Estimates, from a fitted model

# ML-estimated band gap [eV]; ML-estimated Debye temperature [K]; ML-estimated incompressibility [GPa]
Y0.2Zr0.8O1.91: 5.07 557 172
CsErMnSe3: 2.03 169 27.0
P3CCl13O2: 4.65 165 8.1
Te0.8O0.2: 0.79 159 22.5
V0.155In0.415Sn0.415S2: 1.89 224 28.9
Ta2Tl2.7K0.3CuSe12: 0.95 150 25.4
BiOBr0.53I0.47: 1.85 158 40.9
Rb2Sn0.04Hf0.96F6 [P-3m1]: 9.40 214 23.3